Estimates, from a fitted model

# ML-estimated highest zone-center phonon frequency [meV]; ML-estimated bulk modulus B [GPa]
AsCCl | 178 8.5
Ag2F6Ti | 79.5 43.0
Rb2SiCl6 [Fm-3m] | 57.2 13.1
Cs2VI4 | 22.8 11.4
KSrNi6H2W6 | 79.6 150
K4O6Rh2V | 93.9 55
Be2SiTe4 | 65.4 41.8
MgGeO2.94N0.06 [R-3] | 95.4 189
La0.9Sr0.1Pd0.84Bi2.04 | 18.5 74
ZnAl2H8 | 269 14.5
GaH6Nd2O15P3 | 318 79
Na2B3LaO8 | 175 61
P0.75Sb0.25 | 52.8 37.7
Rb0.4K0.6Si | 62.5 16.0
Eu4Cl6S | 30.9 40.7
LuCuGe [P63mc] | 27.5 101
LiP2O5 | 161 42.5
K2V4As9 | 41.8 45.1
Ca3As14 | 34.2 36.1
La3Lu5O12 | 78.3 150
ZnSn3C8Se7N5 | 242 12.6
CuH4Pb2(BrO2)2 | 379 28.9
CeLa2HfO7 | 86.1 140
SeCuGe | 29.4 64
K5LiSiMoO8 | 126 40.2
Li3Mo2SNO9 | 160 36.4
CuB4O7 [Cmcm] | 163 203
ZnH6O4 | 453 30.9
SrSbO3 | 85.8 133
Rb2CeAs2 | 26.5 25.9
ZnAlCrTe4 | 41.1 35.9
TeN0.03As0.97 | 28.6 39.9